Surrogate-model predictions

ML-estimated HSE06 gives Ni diffusing interstitially in HfO2 [P21/c] (monoclinic, q = +3) a migration barrier of 3.62 eV.
ML-HSE06 gives diffusion of Al-site Fe via Al vacancies in AlN [P63mc] (wurtzite, q = -2) a migration barrier of 2.77 eV.